Surrogate-model predictions

At the ML-predicted HSE06 level, a complex of a Li atom at an interstitial site and a Ni interstitial in monoclinic HfO2 [P21/c] shows a binding energy (positive if they attract) (Li_i(+1) + Ni_i(+2) → Li_i–Ni_i(+3)) of -0.27 eV.